Machine-learning estimates, not calculations

SiC (silicon carbide) [#216], diffusion of the As<sub>C</sub>-V<sub>C</sub> complex, 3C, doubly positive by ML-predicted HSE06 → migration barrier 6.24 eV
CdTe (cadmium telluride), diffusion of the I<sub>Te</sub>-V<sub>Te</sub> complex, triply positive by ML-estimated r²SCAN → migration barrier 1.28 eV
YOF [R-3m], Te migration by the interstitial mechanism, rhombohedral, charge +2 by estimated HSE06 → migration barrier 1.73 eV
GeO<sub>2</sub> (germanium oxide) [#136], aluminum interstitial migration, rutile, singly positive by ML-predicted r²SCAN → migration barrier 1.28 eV